Calculated results with some random noise added

| Compound | System | Functional | Remark | Binding energy of the complex for V_Mo⁰ + V_Mo⁰ → (V_Mo–V_Mo)⁰ (positive if bound) [eV] |
|---|---|---|---|---|
| 2H-molybdenum(IV) sulfide | Mo vacancy neighboring the Mo vacancy | approximate HSE06 | v_Mo–v_Mo can rearrange into a lower defect | 2.72 |